Estimates from a network trained on simulations for materials that may not exist (not calculations):

formula, space group, case, functional, remark, (0/+) donor level above the valence band [eV]
tetragonal Te3O4, P42/mbc, vacant O site (VO), ML-DD-RSH-CAM, further charges may be stable, 1.32
Hf2RuPdBi2, I-42d, interstitial H, ML-hybrid DFT (HSE06), further charges may be stable, 0.52
monoclinic copper beryllium gallium selenide CuBeGaSe3, Cm, Mg substitutional on Cu (MgCu), ML-DD-RSH-CAM, further charges may be stable, 2.25
Ba2P2S6, P21/c, S vacancy, ML-r²SCAN+rVV10 with HSE06 band edges, further charges may be stable, 0.71
Sr4Ta2O9, P63/m, Nb on Ta's site, ML-r²SCAN with HSE06 band edges, further charges may be stable, 1.13
Mg2ZnSe2S, Cmc21, V on Zn's site, ML-hybrid DFT (HSE06), further charges may be stable, 1.84
monoclinic lanthanum oxyorthosilicate (La2SiO5), C2/c, P substitutional on O (PO), ML-r²SCAN with HSE06 band edges, further charges may be stable, 2.86
monoclinic hafnium titanate (HfTiO4), P2/c, F substitutional on O (FO), ML-r²SCAN with HSE06 band edges, further charges may be stable, 3.90